Surrogate-model predictions

hexagonal Hf(0001)/hexagonal Ho(0001) | ML-predicted r2SCAN+rVV10 | work of separation 3 J/m²
tetragonal TaRu(101)/face-centered cubic Au(111) | ML-predicted r2SCAN+rVV10 | work of separation 3.4 J/m²
Pt(111)/MoSi2(110) | ML-predicted r2SCAN+rVV10 (remark: this method has passed no lab check, and failed one on pairs that react) | work of separation 4.2 J/m²
I4/m Ti5Se4(110) on Fm-3m ThP(100) | ML-predicted r2SCAN+rVV10 | work of separation 1.1 J/m²
Pbcn W2C(101) on Fm-3m TiC(100) | ML-predicted r2SCAN+rVV10 | work of separation 4.2 J/m²
orthorhombic PdS2(001)/tetragonal ZnGeAs2(100) | ML-predicted r2SCAN+rVV10 | work of separation 0.4 J/m²
tetragonal Mo2N(001)/B2 TmTl(100) | ML-predicted r2SCAN+rVV10 | work of separation 3 J/m²
R-3m RbLuSe2(10-14) on R-3m MgAl2Se4(0001) | ML-predicted r2SCAN+rVV10 | work of separation 0.2 J/m²